Machine-learning estimates, not calculations

We ran ML-predicted r2SCAN+rVV10 on orthorhombic Ba$_{2}$ZnBi$_{2}$(010) with a tetragonal Nb$_{5}$Se$_{4}$(110) overlayer (remark: this method failed a lab check: work of separation) and found that its work of interfacial separation is 0.63 J/m².
We ran ML-predicted r2SCAN+rVV10 on Fm-3m Co(100) on I4/mmm WSi2(001) and found that its work of interfacial separation is 4.05 J/m².
When orthorhombic AlInN$_{2}$(010) [wurtzite (10-10)] with a tetragonal NbPd$_{3}$(112) overlayer is calculated with ML-predicted r2SCAN+rVV10 (remark: this method failed a lab check: work of separation), the work of interfacial separation is 3.41 J/m².
We ran ML-predicted r2SCAN+rVV10 on cubic Y$_{3}$Al$_{5}$O$_{12}$(100) with a cubic YSb(100) overlayer (remark: this method failed a lab check: work of separation) and found that its work of interfacial separation is 1.06 J/m².
We ran ML-predicted r2SCAN+rVV10 on Zn(0001)/orthorhombic perovskite-structured NaTaO$_{3}$(010) (remark: this method failed a lab check: a work of adhesion's change between two substrates) and found that its work of separation (WoS) is 0.53 J/m².
We ran ML-predicted r2SCAN+rVV10 on I4/mmm HfH2(101) on I4/mcm Mo2B(101) and found that its work of interfacial separation is 3.5 J/m².
We ran ML-predicted r2SCAN+rVV10 on P63/mmc Ta2GaC(0001) on F-43m YPtSb(110) (remark: this method failed a lab check: work of separation) and found that its work of interfacial separation is 3.14 J/m².
We ran ML-predicted r2SCAN+rVV10 on tetragonal Bi$_{2}$O$_{2}$Se(103) with a cubic GeTe(110) overlayer and found that its work of interfacial separation is 0.61 J/m².
We ran ML-predicted r2SCAN+rVV10 on rhombohedral LiPb(01$\bar{1}$2) with a hexagonal Zr$_{5}$Si$_{3}$(10$\bar{1}$0) overlayer and found that its work of interfacial separation is 2.08 J/m².
When hexagonal ThIr$_{5}$(11$\bar{2}$1) with a monoclinic Nb$_{2}$Se(100) overlayer is calculated with ML-predicted r2SCAN+rVV10, the work of interfacial separation is 3.23 J/m².
We ran ML-predicted r2SCAN+rVV10 on cubic CdTe(111)B with a hexagonal Re(0001) overlayer (remark: this method failed a lab check: work of separation) and found that its work of interfacial separation is 1.77 J/m².
When Fd-3m LaRh2(111) on Pmmn Ag3Sn(100) is calculated with ML-predicted r2SCAN+rVV10, the work of interfacial separation is 2.15 J/m².
When Ti(0001)/B-terminated rhombohedral MoB2-structured MoB$_{2}$(0001) is calculated with ML-predicted r2SCAN+rVV10 (remark: this method has passed no lab check, and failed one on pairs that react), the work of separation (WoS) is 7.57 J/m².
When monoclinic Ga$_{2}$Se$_{3}$(010) with an orthorhombic CaSO$_{4}$(100) overlayer is calculated with ML-predicted r2SCAN+rVV10, the work of interfacial separation is 0.32 J/m².
We ran ML-predicted r2SCAN+rVV10 on rhombohedral Al$_{4}$C$_{3}$(0001) with a trigonal Ta$_{2}$C(01$\bar{1}$1) overlayer (remark: this method failed a lab check: work of separation) and found that its work of interfacial separation is 2.03 J/m².
We ran ML-predicted r2SCAN+rVV10 on Re(0001)/B-terminated aluminium diboride-structured AlB$_{2}$(0001) (remark: this method has passed no lab check, and failed one on pairs that react) and found that its work of separation (WoS) is 4.33 J/m².
We ran ML-predicted r2SCAN+rVV10 on monoclinic Ti$_{8}$Se$_{3}$(001) with an orthorhombic CuTe(001) overlayer and found that its work of interfacial separation is 1.55 J/m².
We ran ML-predicted r2SCAN+rVV10 on hexagonal Pd$_{2}$Si(11$\bar{2}$1) with a monoclinic Pt$_{3}$Si(110) overlayer and found that its work of interfacial separation is 3.25 J/m².
We ran ML-predicted r2SCAN+rVV10 on Ga(010)/spinel-structured MgGa$_{2}$O$_{4}$(001) (remark: this method failed a lab check: a work of adhesion's change between two substrates) and found that its work of separation (WoS) is 0.44 J/m².
We ran ML-predicted r2SCAN+rVV10 on Pa-3 PdAs2(100) on Fm-3m TiN(100) and found that its work of interfacial separation is 1.6 J/m².
We ran ML-predicted r2SCAN+rVV10 on tetragonal NbGa$_{3}$(001) with a cubic Ir(110) overlayer and found that its work of interfacial separation is 4.86 J/m².
We ran ML-predicted r2SCAN+rVV10 on orthorhombic AuSn$_{4}$(001) with an orthorhombic CrB(021) overlayer and found that its work of interfacial separation is 2.86 J/m².
We ran ML-predicted r2SCAN+rVV10 on Im-3m Ta(110) on Fd-3m MgCu2(110) and found that its work of interfacial separation is 3.52 J/m².
We ran ML-predicted r2SCAN+rVV10 on cubic MgO(100) with a cubic LaSe(100) overlayer (remark: this method failed a lab check: work of separation) and found that its work of interfacial separation is 0.45 J/m².
When hexagonal ScB$_{2}$(0001) with a cubic K(111) overlayer is calculated with ML-predicted r2SCAN+rVV10, the work of interfacial separation is 1.85 J/m².
We ran ML-predicted r2SCAN+rVV10 on cubic ZnAl$_{2}$O$_{4}$(100) with a cubic Co$_{2}$FeAl(110) overlayer (remark: this method failed a lab check: work of separation) and found that its work of interfacial separation is 1.75 J/m².
When tetragonal TaBO$_{4}$(100) with a tetragonal Pa(110) overlayer is calculated with ML-predicted r2SCAN+rVV10 (remark: this method failed a lab check: work of separation), the work of interfacial separation is 2.66 J/m².
When hexagonal ZrTe(11$\bar{2}$0) with an orthorhombic ZrGe$_{2}$(010) overlayer is calculated with ML-predicted r2SCAN+rVV10, the work of interfacial separation is 2.2 J/m².
When orthorhombic Cu$_{2}$GeTe$_{3}$(121) with a tetragonal MnIr(112) overlayer is calculated with ML-predicted r2SCAN+rVV10, the work of interfacial separation is 2.27 J/m².
When Im-3m Na(110) on P213 CoSi(100) is calculated with ML-predicted r2SCAN+rVV10, the work of interfacial separation is 1.43 J/m².
We ran ML-predicted r2SCAN+rVV10 on F-43m InP(111)A on F-43m CuI(111)B and found that its work of interfacial separation is 1.03 J/m².
When Pca21 CoAsS(010) on I41/a SrMoO4(001) is calculated with ML-predicted r2SCAN+rVV10, the work of interfacial separation is 0.97 J/m².